Estimates for ideal, clean interfaces

Au(001) bonded to ilmenite-structured MgTiO₃(0001)
functional: surrogate r2SCAN+rVV10
remark: this method failed a lab check: a work of adhesion's change between two substrates
W_sep: 0.83 J/m2

P-3m1 SiTe2(0001) on R-3m RbHoO2(10-11)
functional: surrogate r2SCAN+rVV10
remark: this method failed a lab check: work of separation
W_sep: 0.39 J/m2

RuAl(110) on Si2N2O(110) (sinoite structure)
functional: surrogate r2SCAN+rVV10
remark: this method failed its lab check
W_sep: 2.1 J/m2

P63/mmc PdTe(10-10) on Pnma SrZrO3(001)
functional: surrogate r2SCAN+rVV10
remark: this method failed a lab check: work of separation
W_sep: 0.66 J/m2

trigonal ZrTe₂(0001) grown on tetragonal Ga₂AsP(100) [zincblende (110)]
functional: surrogate r2SCAN+rVV10
remark: this method failed a lab check: work of separation
W_sep: 0.25 J/m2

P4/mbm Hf3Si2(100) on I41/amd YSi2(101)
functional: surrogate r2SCAN+rVV10
W_sep: 2.97 J/m2

C2/m MgMoO4(110) on I-42d AgGaSe2(110)
functional: surrogate r2SCAN+rVV10
W_sep: 0.37 J/m2

B₂₇-TiB(101) grown on rhombohedral Sr₂NBr(0001)
functional: surrogate r2SCAN+rVV10
remark: this method failed a lab check: work of separation
W_sep: 0.94 J/m2

P6/mmm CoSn(10-10) on Fm-3m Cu(100)
functional: surrogate r2SCAN+rVV10
W_sep: 2.95 J/m2

cubic Co₂MnSi(110) grown on AlB2-type YSi₂(101̄0)
functional: surrogate r2SCAN+rVV10
W_sep: 3 J/m2

Pm-3m RuAl(100) on Fd-3m MgCu2(100)
functional: surrogate r2SCAN+rVV10
W_sep: 4.02 J/m2

rhombohedral Ge₄As₂Te₇(0001) grown on orthorhombic Ag₅SbS₄(110)
functional: surrogate r2SCAN+rVV10
W_sep: 0.3 J/m2

I4/mcm Mo5Si3(100) on I4/mmm NbGa3(101)
functional: surrogate r2SCAN+rVV10
W_sep: 3.7 J/m2

B2 YAg(110) grown on C15 PrMg₂(110)
functional: surrogate r2SCAN+rVV10
W_sep: 1.98 J/m2

I4/mcm CoSn2(110) on P42/mnm IrO2(110)
functional: surrogate r2SCAN+rVV10
W_sep: 2.26 J/m2

Mg(0001) bonded to HfO₂(111) (baddeleyite type)
functional: surrogate r2SCAN+rVV10
remark: this method failed a lab check: a work of adhesion's change between two substrates
W_sep: 0.84 J/m2

bcc Mo(100) grown on tetragonal NdOBr(001)
functional: surrogate r2SCAN+rVV10
remark: this method failed a lab check: work of separation
W_sep: 0.68 J/m2

V(110) bonded to W5Si3-structured W₅Si₃(101)
functional: surrogate r2SCAN+rVV10
remark: this method has passed no lab check, and failed one on pairs that react
W_sep: 5.06 J/m2

Pm-3m ScPd3(111) on R-3m B(10-11)
functional: surrogate r2SCAN+rVV10
remark: this method failed a lab check: work of separation
W_sep: 3.51 J/m2

Cmcm BaCu4S3(011) on R-3m KHoS2(10-14)
functional: surrogate r2SCAN+rVV10
W_sep: 0.86 J/m2

monoclinic TiO(201̄) grown on orthorhombic Ir₂Si(001)
functional: surrogate r2SCAN+rVV10
W_sep: 3.39 J/m2

L12 NbRh₃(110) grown on hexagonal NbAu₂(101̄0)
functional: surrogate r2SCAN+rVV10
W_sep: 5.03 J/m2

P6222 NbSi2(0001) on Im-3m Cr(111)
functional: surrogate r2SCAN+rVV10
W_sep: 3.86 J/m2

Fm-3m Ag(110) on P21/c Bi2O3(10-1)
functional: surrogate r2SCAN+rVV10
remark: this method failed a lab check: work of separation
W_sep: 0.6 J/m2

hexagonal K₃P(0001) grown on cubic Ca₃SnO(110)
functional: surrogate r2SCAN+rVV10
W_sep: 0.67 J/m2

Nb(110) bonded to ζ-Fe2N-structured Mo₂C(110)
functional: surrogate r2SCAN+rVV10
remark: this method has passed no lab check, and failed one on pairs that react
W_sep: 4.52 J/m2

fcc Cu(111) grown on hexagonal MnAs(101̄1)
functional: surrogate r2SCAN+rVV10
W_sep: 2.19 J/m2

cubic YPt₃(100) grown on bcc Ta(111)
functional: surrogate r2SCAN+rVV10
W_sep: 5.79 J/m2

tetragonal Cr₅B₃(112) grown on orthorhombic TiGe₂(111)
functional: surrogate r2SCAN+rVV10
W_sep: 3.88 J/m2

Be(0001) bonded to FeB-structured TiB(101)
functional: surrogate r2SCAN+rVV10
remark: this method has passed no lab check, and failed one on pairs that react
W_sep: 3.23 J/m2

NaCl-type ThGe(100) grown on skutterudite IrAs₃(100)
functional: surrogate r2SCAN+rVV10
remark: this method failed a lab check: work of separation
W_sep: 1.93 J/m2

cubic YB₁₂(111) grown on L21 Co₂FeAl(111)
functional: surrogate r2SCAN+rVV10
W_sep: 4.89 J/m2